Estimates for ideal, clean interfaces

Compound	Functional	Separation work [J/m²]
Pm-3m TaIr3(110) on Fm-3m Rh(100)	surrogate r²SCAN+rVV10	5.68
P4/nmm TaMoN(001) on Pm-3m Cu3Au(100)	surrogate r²SCAN+rVV10	2.04